The numbers that follow are not calculations or measurements: all are machine-learned estimates of what the specified method would give. Some random noise has been added.

If you need the segregation energy (dopant energy at the best interface site minus that inside the semiconductor) for the Pt/Ge(110) heterointerface hosting an interstitial Co atom (remark: an idealized interface), surrogate r2SCAN gives -2.1 eV.
Evaluating the segregation energy (negative when the best interface site is more stable than a site inside the semiconductor) for the Ta_i defect sitting between the Mo3Ga film and the Si(111) surface (remark: an idealized interface) with surrogate r2SCAN gives -3.1 eV.
For N substituting for Ge in the interfacial region of TiSi/Ge(111) (remark: an idealized interface), surrogate r2SCAN gives the segregation energy (minimum dopant energy over interface sites minus its energy within the semiconductor) as -4.21 eV.
Question: For an interface holding 1.25 ML of S between Tl(0001) and aluminium diboride-type MgB2(10-11) (remark: not checked against measurements), what is the relaxed adhesion energy (work per area to split the interface, minimized over which surface keeps the impurity) in surrogate r2SCAN? Answer: 1.20 J/m².
The table lists the surrogate r2SCAN relaxed separation work (lower of the values for leaving the impurity on the film or on the substrate) for Cd(0001) on B-ended ScB2(11-21) (aluminium diboride structure) with 6.0e14 S atoms per square centimetre between them (remark: not checked against measurements) as 0.54 J/m2.
The defect-pair binding energy that surrogate HSE06 assigns to a single Cr interstitial in the first coordination shell of an interstitial Hf atom in wurtzite GaN (remark: all defects neutral) is 1.34 eV.
Question: For the Sc_i defect paired with the Mn_i defect at nearest-neighbour distance in SiGe, ordered as zinc blende (the real alloy is random), what is the complex binding energy (sum of the two neutral formation energies minus that of the neutral pair) in surrogate HSE06? Answer: about 0.9 eV.
In surrogate HSE06, the defect-pair binding energy associated with the first-neighbour pair formed by a single Ge vacancy and O at a site normally held by Ge in SiGe, ordered as zinc blende (the real alloy is random) (remark: all defects neutral) is about 1.8 eV.
Note that the surrogate HSE06 defect binding energy (pair and separate parts all uncharged, positive means bound) for the first-neighbour pair formed by the Pt-on-Si substitution and one Bi atom in place of a host Si atom in SiGe, ordered as zinc blende (the real alloy is random) is about 1.2 eV.
We report the surrogate HSE06 defect-pair binding energy (all species neutral, positive for attraction) for an empty Al lattice site and an interstitial Ag atom in adjacent positions in the AlN (P63mc) lattice as 9.1 eV.
We report the surrogate HSE06 binding energy of the added interstitial for a vacancy with three Al on neighbouring lattice sites in silicon with an extra Au atom between lattice sites attached (remark: all defects neutral) as 4.61 eV.
We report the surrogate HSE06 defect binding energy (pair and separate parts all uncharged, positive means bound) for one Sb atom in place of a host Se atom paired with H substituting for Se at nearest-neighbour distance in ZnSe (F-43m) as 1.05 eV.
